Machine-learning estimates, not calculations

α-aluminium oxide, complex of a Cu interstitial defect and a F substitutional on O by ML-predicted HSE06 -> E_b for F_O• + Cu_i•• ⇌ (F_O–Cu_i)••• (positive means attraction) -0.74 eV
zinc monoselenide (ZnSe), V_Zn-mediated Zr_Zn diffusion, neutral charge state by estimated r2SCAN -> migration barrier 1.58 eV
InGaZnO4 (P2/m), Sc on Ga's site next to Y on Zn's site, an ordered alloy by estimated HSE06 -> E_b for Sc_Ga× + Y_Zn• ⇌ (Sc_Ga–Y_Zn)• (positive means attraction) 0.09 eV
m-zirconium oxide, complex of a C substitutional on Zr and an Al substitutional on Zr by ML-estimated HSE06 (remark: shallow levels aren't counted) -> transition level ε(0/-1) measured down from the CBM 4.04 eV